Machine-learning estimates, not calculations

According to ML-predicted r2SCAN+rVV10, a zircon-type NbBO₄ (110)/γ-AgI (111)B stack has a work of separation per unit area of 0.2 J/m². At the ML-predicted r2SCAN+rVV10 level, a rhombohedral PdCoO₂ (0001)/bcc Cs (110) stack shows a work of separation per unit area of 2.35 J/m². According to ML-predicted r2SCAN+rVV10, an α-V₃S (110)/cubic BaSe (100) stack (remark: this method failed a lab check: work of separation) has a work of separation per unit area of 0.87 J/m². At the ML-predicted r2SCAN+rVV10 level, a L21 Co₂FeAl (111)/TiO₂ (101) [P4₂/mnm] stack (remark: this method failed a lab check: work of separation) shows a work of separation per unit area of 1.92 J/m². According to ML-predicted r2SCAN+rVV10, a δ-Ni₂Si (100)/tetragonal Pd₄S (001) stack has a work of separation per unit area of 4.12 J/m². At the ML-predicted r2SCAN+rVV10 level, a rhombohedral Ni₃Se₂ (101̄1)/hexagonal Zr (101̄0) stack shows a work of separation per unit area of 3.15 J/m². At the ML-predicted r2SCAN+rVV10 level, a γ′-Cu₃Al (001)/cubic YMg (100) stack shows a work of separation per unit area of 2.62 J/m². According to ML-predicted r2SCAN+rVV10, a cubic ZrRh₃ (110)/hexagonal Tm (0001) stack has a work of separation per unit area of 4.65 J/m².